# A fitted model's guesses

| formula | space group | method | daylight transmittance of a 10 nm film [%] |
|---|---|---|---|
| Ga2Zn2Mg7 | C2/m | ML-r2SCAN | 15 |